Task: estimate the ML-HSE06, on the structure from r2SCAN+U result for CaFe7O13Sb [Pc].
Answer: ε_∞ 5.26

Q: What does ML-r2SCAN with HSE06 band edges give for the point defect Gd_Os in Gd6O12Os [R-3] (at the defect's most favorable μ limit) (remark: further charges may be stable)?
A: The formation energy with the Fermi level at midgap is 1.94 eV.

Task: estimate the ML-r2SCAN+rVV10 result for Pb3SSe2 [Cmce].
Answer: shear modulus 27.9 GPa

Q: What does ML-DFT (r2SCAN) give for the AuFe (1 0 1) surface [P4/mmm]?
A: The E_ad of O using r²SCAN is -0.23 eV.